Surrogate-model predictions

formula & theory & remark & ideal work of separation [J m-2] \\
\hline
Ce(001) bonded to YB-terminated YB$_2$(11$\bar{2}$1) & ML-predicted r2SCAN+rVV10 & this method has passed no lab check, and failed one on pairs that react & 2.57 \\
TiIr$_3$(110) covered by Nb$_3$Sn(110) & ML-predicted r2SCAN+rVV10 & - & 6.12 \\
Fe(110) on InTaO4(−111) (wolframite structure) & ML-predicted r2SCAN+rVV10 & this method failed a lab check: a work of adhesion's change between two substrates & 1.72 \\
Pd$_4$Se(001) covered by Y$_2$C$_3$(100) & ML-predicted r2SCAN+rVV10 & - & 3.41 \\
Pnma PtSi(101) on Im-3m Ta(110) & ML-predicted r2SCAN+rVV10 & - & 4.27 \\
CoGa$_3$(001) covered by Ir$_3$Ge$_7$(100) & ML-predicted r2SCAN+rVV10 & - & 2.62 \\
SrS(100) covered by ScN(100) & ML-predicted r2SCAN+rVV10 & - & 0.47 \\
Nb$_3$Se$_4$(10$\bar{1}$0) covered by LuMg(100) & ML-predicted r2SCAN+rVV10 & - & 2.03 \\
I4/mmm In(001) on P63/mmc Ti(0001) & ML-predicted r2SCAN+rVV10 & - & 2.73 \\
Bi$_2$Se$_3$(0001) covered by VTc(100) & ML-predicted r2SCAN+rVV10 & this method failed a lab check: work of separation & 2.65 \\
BaPd(010) covered by TaSi$_2$(10$\bar{1}$0) & ML-predicted r2SCAN+rVV10 & - & 1.85 \\
P4/mbm RbAlF4(001) on I41/a CaMoO4(001) & ML-predicted r2SCAN+rVV10 & - & 0.22 \\